These calculated values have been blurred a little, so none is exact

Q: What does approximate HSE give for Mn migration by the interstitial mechanism in Sc2O3 (Ia-3) (bixbyite, charge +3, unpaired electrons: 4)?
A: The migration barrier (in all three dimensions) is 1.2 eV.

Q: What does approximate r²SCAN give for diffusion of interstitial Pt in rhombohedral YOF (R-3m) (neutral charge state)?
A: The migration barrier (within the (0 0 1) plane) is 1.44 eV.

Q: What does approximate r²SCAN give for diffusion of interstitial Fe in monoclinic ZrO2 (P21/c) (3+ charge state, unpaired electrons: 3) (remark: If the spin changes on the way, to 5 unpaired electrons, the barrier in r2SCAN could be as low as 2.87 eV; If the spin changes on the way, to 5 unpaired electrons, the barrier in HSE06 could be as low as 2.59 eV)?
A: The migration barrier (along [1 0 1]) is 2.91 eV.

Q: What does approximate r²SCAN give for Ar migration by the interstitial mechanism in Si (Fd-3m) (diamond-cubic, charge 0)?
A: The migration barrier (in all three dimensions) is 1.3 eV.

Task: estimate the approximate r²SCAN result for diffusion of interstitial C in zircon-type ZrSiO4 (I41/amd) (4+ charge state).
Answer: migration barrier (along [0 0 1]) 1.98 eV

Task: estimate the approximate r²SCAN result for V_{W}-mediated Ti_{W} diffusion in bcc W (Im-3m).
Answer: migration barrier (in all three dimensions) 2.17 eV

Q: What does approximate r²SCAN give for diffusion of interstitial N in bixbyite Y2O3 (Ia-3) (3- charge state) (remark: In r2SCAN a form with the displaced host atom further from the guest, or the host further rearranged, lies up to 0.3 eV below the lowest compact form)?
A: The migration barrier (in all three dimensions) is 1.81 eV.

Q: What does approximate r²SCAN give for diffusion of interstitial Sb in fluorite-type CaF2 (Fm-3m) (1- charge state) (remark: The lowest form's or the saddle's largest moves, in the smaller cell and then in HSE06, add up to over 0.8 Å, so HSE06's value is less sure)?
A: The migration barrier (in all three dimensions) is 0.04 eV.

Q: What does approximate HSE give for V_{Sn}-mediated Ti_{Sn} diffusion in rutile SnO2 (P42/mnm) (4- charge state)?
A: The migration barrier (along [0 0 1]) is 3.29 eV.

Task: estimate the approximate HSE result for diffusion of interstitial Cu in hexagonal BN (P63/mmc) (1+ charge state) (remark: The lowest form's or the saddle's largest moves, in the smaller cell and then in HSE06, add up to over 0.8 Å, so HSE06's value is less sure).
Answer: migration barrier (within the (0 0 1) plane) 0.05 eV

Task: estimate the approximate HSE result for diffusion of interstitial Br in zinc-blende ZnTe (F-43m) (1+ charge state) (remark: The final single points moved r2SCAN's barrier by -0.15 eV, so it depends on the k-points, or on which electronic state a run finds).
Answer: migration barrier (in all three dimensions) 1.09 eV

Q: What does approximate r²SCAN give for Ti migration by the interstitial mechanism in YF3 (Pnma) (orthorhombic, charge +4)?
A: The migration barrier (along [0 1 0]) is 1.69 eV.

Task: estimate the approximate r²SCAN result for Si migration by the vacancy mechanism in TiC (Fm-3m) (rock-salt, on Ti's site, paired with a vacancy of Ti) (remark: The C atoms round a vacancy of Ti can bond to each other in many ways, of which a search meets only some).
Answer: migration barrier (in all three dimensions) 5.25 eV

Q: What does approximate r²SCAN give for V_{O}-mediated Cl_{O} diffusion in corundum Al2O3 (R-3c) (3+ charge state)?
A: The migration barrier (in all three dimensions) is 2.29 eV.

Task: estimate the approximate r²SCAN result for diffusion of interstitial Br in monoclinic HfO2 (P21/c) (1- charge state) (remark: The r2SCAN search in 240 sites also met a path whose top is at only about 1.2 eV).
Answer: migration barrier (within the (1 0 0) plane) 1.54 eV

Q: What does approximate r²SCAN give for diffusion of interstitial Cu in ordered ferroelectric HfZrO4 (Pc) (1+ charge state)?
A: The migration barrier (along [1 0 0]) is 0.77 eV.

Q: What does approximate HSE give for V_{O}-mediated S_{O} diffusion in wurtzite BeO (P63mc) (neutral charge state) (remark: At the highest saddle the closed shell isn't the lowest electronic state)?
A: The migration barrier (within the (0 0 1) plane) is 5.23 eV.

Q: What does approximate HSE give for S migration by the interstitial mechanism in SiGe (F-43m) (ordered zinc-blende, charge 0) (remark: The program warned of excitonic_instability at the lowest form or on the highest hop, so an electronic state may not be the lowest; At the highest saddle the closed shell isn't the lowest electronic state)?
A: The migration barrier (in all three dimensions) is 1.89 eV.

Q: What does approximate r²SCAN give for diffusion of interstitial B in hexagonal La2O3 (P-3m1) (3+ charge state) (remark: The lowest form's or the saddle's largest moves, in the smaller cell and then in HSE06, add up to over 0.8 Å, so HSE06's value is less sure)?
A: The migration barrier (within the (0 0 1) plane) is 1.41 eV.

Q: What does approximate r²SCAN give for diffusion of interstitial Ca in α-quartz GeO2 (P3121) (2+ charge state)?
A: The migration barrier (along [0 0 1]) is 0.19 eV.

Task: estimate the approximate HSE result for diffusion of interstitial Zn in wurtzite GaN (P63mc) (2+ charge state).
Answer: migration barrier (within the (0 0 1) plane) 0.99 eV

Task: estimate the approximate r²SCAN result for H migration by the interstitial mechanism in SiC (F-43m) (3C, charge +1).
Answer: migration barrier (in all three dimensions) 0.58 eV

Task: estimate the approximate r²SCAN result for diffusion of interstitial Fe in tetragonal SnO (P4/nmm) (1+ charge state, unpaired electrons: 3).
Answer: migration barrier (within the (0 0 1) plane) 0.89 eV

Q: What does approximate r²SCAN give for V_{In}-mediated Ti_{In} diffusion in bixbyite In2O3 (Ia-3) (2- charge state) (remark: The lowest form's or the saddle's largest moves, in the smaller cell and then in HSE06, add up to over 0.8 Å, so HSE06's value is less sure)?
A: The migration barrier (in all three dimensions) is 2.76 eV.